Neither calculated nor measured, every value below is a machine-learned model's estimate of what the named method would find. Some random noise has been added.

Evaluating the overall cluster binding energy (all species neutral, positive when more stable than the fully separated parts) for the dopant-decorated vacancy P2B2V in Si with ML-predicted DFT-HSE06 gives 4.9 eV.
Here the pairing energy (neutral pair from neutral constituents, isolated defects minus complex) for the Sc<sub>i</sub>–Zn<sub>i</sub> complex in Si-I is given by ML-predicted DFT-HSE06 as 0.8 eV.
The predicted E_bind (neutral pair from neutral constituents, isolated defects minus complex) for substitutional nitrogen on the oxygen site complexed with substitutional antimony on the oxygen site in beta-Ga₂O₃, using ML-predicted DFT-HSE06, is 1.2 eV.
Our ML-predicted DFT-HSE06 estimate of the association energy (neutral defects, energy cost of separating the pair) for Ni on Ge's site next to P on Ge's site in zinc-blende SiGe (F-43m, an ordered alloy) is 1.1 eV.
For the Sc_i defect at the Si(110) face beneath a layer of Rh2Si (remark: an idealized interface), ML-predicted DFT-r2SCAN gives the dopant segregation energy (positive if the dopant prefers the semiconductor interior to every interface site) as about -3.5 eV.
Modelling the HfW2 (relaxed from COD 1538989)/Si(110) heterointerface hosting a single Li interstitial (remark: an idealized interface) with ML-predicted DFT-r2SCAN, one finds that the minimum segregation energy (interface minus semiconductor interior, at the most favourable site) is -0.4 eV.
For reference, the ML-predicted DFT-r2SCAN segregation energy per dopant atom for one Mg atom in place of a host Si atom at the plane of contact between Y2In and Si(111) (remark: an idealized interface) is -3.0 eV.
This section concerns Al3Sc(111) on B-terminated HfB2(0001) with 4.5 atoms of O per square nanometre where the two meet (remark: this method has passed no lab check, and failed one on pairs that react), whose relaxed separation energy per unit area in ML-predicted r2SCAN+rVV10 is 2.4 J/m^2.
For an In–Mo defect pair (In_Cd–Mo_Cd) in cubic cadmium telluride, the ML-predicted DFT-HSE06 binding energy (positive if they attract) (between neutral defects) is about 0.45 eV.
Property: E_bind (neutral pair from neutral constituents, positive if bound); system: a pair made of a substitutional arsenic impurity at the zinc site and interstitial sodium (As_Zn–Naᵢ) in zinc-blende ZnTe; ML-predicted DFT-HSE06 value: 0.8 eV.
Using ML-predicted r2SCAN+rVV10, we find that the work of separation (relaxed separated slabs minus the joined interface, per unit area, with the impurity on its preferred side) for ZrO2-terminated BaZrO3(001) covered first with 4.7 F atoms per square nanometre and then with Cu(111) (remark: this method failed a lab check: a work of adhesion's change between two substrates) is about 1.0 J/m^2.
Evaluating the interface segregation energy for substitutional Ga on the Ge site at the interface of Ge(111) with an overlayer of Y (remark: an idealized interface) with ML-predicted DFT-r2SCAN gives -0.7 eV.
With exchange and correlation described by ML-predicted DFT-HSE06, the binding energy (positive if they attract) (between neutral defects) for substitutional Pt neighboring the N interstitial (Pt_Si–N_i) in diamond cubic Si (Fd-3m, No. 227) is 1.23 eV.
Estimated work of separation for Cu(111) on RuO2(100) with 7.2e14 Cr atoms per square centimetre trapped beneath the film (remark: this method has passed no lab check, and failed one on pairs that react) (ML-predicted r2SCAN+rVV10): about 1.76 J/m^2.
The short answer is that the ML-predicted r2SCAN+rVV10 film-substrate work of separation (including relaxation, with the impurity remaining on the surface where it is more stable) for the Ir(111)/OsO2(110) stack with H at 1/3 monolayer coverage between the layers (remark: this method has passed no lab check, and failed one on pairs that react) is 1.6 J/m^2.
For Ga at a substitutional site complexed with Mn at a substitutional site in Ge, the ML-predicted DFT-HSE06 association energy for neutral defects (positive means attraction) is 0.31 eV.
If you need the segregation energy (dopant energy at the best interface site minus that inside the semiconductor) for P at a site normally held by Ge at the interface between ZrGe and Ge(110) (remark: an idealized interface), ML-predicted DFT-r2SCAN gives about -1.13 eV.
Q: What is the ML-predicted DFT-r2SCAN best-site segregation energy (interface minus semiconductor interior) for the YIn3/Si(001) heterointerface hosting Be substituting for Si (remark: an idealized interface)? A: -1.7 eV.
